Neural-network predictions for materials that may not exist (not first-principles results):

When beryllium nickel oxide (Be4NiO5) [Cmc21] is calculated with ML-r²SCAN, quasi-harmonic to first order, the mean linear thermal expansion at 300 K by r2SCAN is 5.3 10⁻⁶/K.

When titanium palladium silicide (TiPdSi) [F-43m] (temperature: 300) is calculated with ML-r²SCAN, the mean lattice thermal conductivity with one isotope of each element at 300 K by the Boltzmann equation in r2SCAN is 34 W/(m K).

We ran ML-r²SCAN on Na10Sr2Hf3Zr4Ir2O14 (111) [I4/mmm] and found that its surface energy is 0.93 J/m2.

When Al on Si's site in SiC [R3m] (in the growth that favours it most) is calculated with ML-r²SCAN with HSE06 band edges (remark: further charges may be stable), the formation energy with Fermi level in mid gap is 0.78 eV.

When Fm-3m CaF2(110) on R-3c Al2O3(0001) is calculated with ML-r²SCAN+rVV10 with HSE06 band edges, the valence offset (film less substrate) is -2.13 eV.

We ran ML-r²SCAN+rVV10 with HSE06 band edges on the 1L-PdS2/Nb(110) interface (remark: this method failed a lab check) and found that its electron barrier is 1.27 eV.

We ran ML-r²SCAN on a neutral Te vacancy in BaSrSn2Te4 [P21/c] (Te-rich) and found that its formation energy is 2.57 eV.

When Mg7Se3Mo3(OH)2N12 [P3m1] is calculated with ML-r²SCAN+rVV10, the estimated band gap is 0.76 eV.

When InSe(0001) (P-6m2) on a RbO(011) substrate is calculated with ML-r²SCAN+rVV10 with HSE06 band edges, the valence offset (film less substrate) is -0.52 eV.

We ran ML-r²SCAN on CsB3S5 [P212121] (temperature: 300) and found that its mean lattice thermal conductivity with one isotope of each element at 300 K by the Boltzmann equation in r2SCAN is 0.69 W/(m K).

We ran ML-HSE06 on a magnesium substitutional on scandium (Mg_Sc) in Sc2CF2 [P-3m1] (remark: further charges may be stable) and found that its transition level above valence band (0/-1) is 0.39 eV.

We ran ML-r²SCAN on the (01-15) surface plane of magnesium indium aluminum oxide (Mg2InAl3O8) [R-3m] and found that its surface energy is 1.79 J/m2.